amorphous Ga83Hf17 oxynitride with 18% N was studied in ML-r²SCAN+rVV10 (remark: a learned potential made the glass), where its gravimetric density equals 6.15 g/cc.